Estimates for ideal, clean interfaces

surrogate r²SCAN+rVV10 predicts that the Ir(001)–TiSi(001) (FeB structure) interface (remark: this method has passed no lab check, and failed one on pairs that react) has a work of separation of 4.86 J/m².
surrogate r²SCAN+rVV10 predicts that an I4/mmm HfH$_2$(112)/P4/mmm K$_2$PdCl$_4$(001) stack (remark: this method failed a lab check: work of separation) has a work of separation of 1.49 J/m².
surrogate r²SCAN+rVV10 predicts that a Pm$\bar{3}$n Nb$_3$Sn(100)/Pnma MoO$_3$(100) stack (remark: this method failed a lab check: work of separation) has a work of separation of 3.23 J/m².
surrogate r²SCAN+rVV10 gives a Fm$\bar{3}$m LiH(100)/R$\bar{3}$m Ba$_3$Nb$_2$O$_8$(01$\bar{1}$2) stack a work of separation of 0.39 J/m².
surrogate r²SCAN+rVV10 gives a Pnma FeB(001)/Pm$\bar{3}$m TiRe(100) stack a work of separation of 4.58 J/m².
surrogate r²SCAN+rVV10 gives a P$\bar{3}$m1 Zr$_5$Te$_6$(11$\bar{2}$0)/I222 Ag$_2$BaSnS$_4$(001) stack (remark: this method failed a lab check: work of separation) a work of separation of 1.67 J/m².
surrogate r²SCAN+rVV10 predicts that a P4$_2$/nmc Nb$_4$O$_5$(201)/P6$_3$/mmc NiSb(0001) stack has a work of separation of 2.35 J/m².
surrogate r²SCAN+rVV10 predicts that Ru(0001) on ZrO2(210) (polar orthorhombic hafnia structure) (remark: this method failed a lab check: a work of adhesion's change between two substrates) has a work of separation of 1.37 J/m².